amorphous Lu60Sr40 oxide by ML-r2SCAN+rVV10 (remark: a learned potential made the glass) → elastic modulus 81 GPa